Surrogate-model predictions for known or invented materials:

intermetallic Ca2Mg3Pd4 (Cmce), (010) surface by ML-r²SCAN -> surface energy 0.99 J/m2
amorphous SiO2/HfO2 with a mixed-oxide dipole layer (50% Al, 50% Sc) by ML-r²SCAN (remark: a learned potential made the glass; this method failed a lab check; the HfO2 is largely crystalline) -> threshold shift -0.018 V